Machine-learning estimates for possibly hypothetical materials (not first-principles results):

ML-r2SCAN+rVV10 run on I4/mmm Sr4P2O(110)/P63/mmc Ti(0001) (remark: this method failed a lab check) finished: work of separation = 1.6 J/m²
ML-HSE06 hybrid DFT run on amorphous Ta49Si29Al15Y7 oxide (remark: a learned potential made the glass) finished: predicted gap with tail states = 4.9 eV
ML-r2SCAN meta-GGA run on orthorhombic N4PtZr6 (No. 63), (100) surface plane finished: surface energy = 2.2 J/m²
ML-HSE06 with spin–orbit coupling run on GaSb/AlGaSb (Al fraction 0.125) heterojunction grown on CdSe(001) (remark: this method failed a lab check) finished: hole barrier from the first layer into the second = 0.1 eV
ML-HSE06 hybrid DFT run on triclinic C16H28MnN10O10 (No. 2) finished: predicted band gap = 3.5 eV
ML-GGA-PBEsol run on orthorhombic As3MnSr3 (No. 62) finished: resistivity at 300 K = 162 μΩ cm
ML-r2SCAN+rVV10 run on Ag(111) on CaTiO3(100) (orthorhombic perovskite structure) (remark: this method failed a lab check) finished: work of separation = 0.7 J/m²
ML-r2SCAN meta-GGA run on pyrite-type palladium diarsenide, single As ↔ Pd site swap, charge: 0 finished: energy to exchange two nearby atoms = 2.7 eV
ML-GGA-PBEsol run on monoclinic Hf2NSc (No. 10) finished: shear modulus = 74 GPa
ML-r2SCAN meta-GGA run on monoclinic B2Bi2Se3Y6 (No. 12) finished: mean linear thermal expansion at 300 K = 10 ppm/K
ML-r2SCAN+rVV10 run on Ir(111)/BaO(110) (rock salt structure) (remark: this method failed a lab check) finished: work of separation = 1.3 J/m²
ML-r2SCAN+rVV10 run on tetragonal OPd6Sn2 (No. 102) finished: energy of formation = -0.6 eV per atom